Estimated by a model fitted to DFT

compound & system & functional & migration barrier [eV] \\
\hline
gallium antimonide (GaSb) & interstitial Ge (Ge(i)) diffusion, q=0 & ML-predicted DFT-r2SCAN & 0.63 \\